Estimates for ideal, clean interfaces

- defect chalcopyrite zinc aluminum telluride (100) deposited on cubic strontium fluoride (110): ML-r²SCAN+rVV10 interface separation energy 0.17 J/m2
- tetragonal niobium arsenide (001) deposited on β-Mn-type Mo3Al2C(100): ML-r²SCAN+rVV10 interface separation energy 4.67 J/m2
- fcc rhodium(111) deposited on cubic SrHg(111): ML-r²SCAN+rVV10 interface separation energy 2.56 J/m2
- Pa-3 PdSb2(100) on R-3m CuGaO2(01-12): ML-r²SCAN+rVV10 (remark: this method failed a lab check: work of separation) interface separation energy 0.62 J/m2
- P42/mnm TiO2(110) on R-3m NaRhO2(10-14): ML-r²SCAN+rVV10 interface separation energy 0.87 J/m2
- Pmmn Ag3Sn(100) on P4/mbm Hf3Si2(111): ML-r²SCAN+rVV10 interface separation energy 2.67 J/m2
- tetragonal barium tungstate (112) deposited on cubic aluminum phosphide (100): ML-r²SCAN+rVV10 interface separation energy 1.22 J/m2
- Cu(001) on TaN(10−11) (ε-TaN structure): ML-r²SCAN+rVV10 (remark: this method has passed no lab check, and failed one on pairs that react) work of interfacial separation per unit area 2.85 J/m2